Co20Ir5Pd8Pt12 [I4/mmm] / ML-r2SCAN / plasma frequency: 4.46 eV